Estimates for ideal, clean interfaces

bcc cesium(110) with a B32 LiGa(100) overlayer by ML-r2SCAN+rVV10 -> ideal work of separation (W_sep) 0.6 J/m²
P6222 TaGe2(0001) on P42/mbc SeO2(100) by ML-r2SCAN+rVV10 (remark: this method failed a lab check: work of separation) -> ideal work of separation (W_sep) 1.37 J/m²
body-centered cubic niobium(100) with a monoclinic tantalum diantimonide (20-1) overlayer by ML-r2SCAN+rVV10 -> ideal work of separation (W_sep) 2.79 J/m²
Pm-3m ScPd3(110) on Pnma CaTiO3(100) by ML-r2SCAN+rVV10 (remark: this method failed a lab check: work of separation) -> ideal work of separation (W_sep) 2.02 J/m²